formula & symmetry & system & functional & remark & result \\
\hline
triclinic Na2Ag3F8 & P-1, No. 2 & - & ML-r2SCAN meta-GGA & - & hole effective mass 14.3 m₀ \\
amorphous Zr82Nb18 oxide & - & - & ML-r2SCAN meta-GGA & a learned potential made the glass & εs 24.3 \\
crystalline HfZrN2 deposited on ZrO2 & - & - & ML-r2SCAN meta-GGA & a learned potential made the glass; this method failed a lab check & effective work function 3.63 eV \\
Cr(110) on MoN(0001) & - & - & ML-r2SCAN+rVV10 & this method failed a lab check & work of separation 4.65 J/m² \\
monoclinic Ca2Ti2GeAs6O19 & C2/c, No. 15 & - & ML-r2SCAN+U and HSE06 & - & static relative permittivity 14.3 \\
orthorhombic SrSi2NiC4 & Amm2, No. 38 & - & ML-r2SCAN meta-GGA & - & predicted band-gap energy 0.00 eV \\
fcc Cu & - & (110) facet & ML-BEEF-vdW, on RPBE's structures & - & HCOO adsorption energy (BEEF-vdW) -1.17 eV \\
monoclinic K7CN2 & C2/m, No. 12 & neutral nitrogen vacancy, N-rich limit & ML-r2SCAN meta-GGA & - & formation energy E_f 1.41 eV \\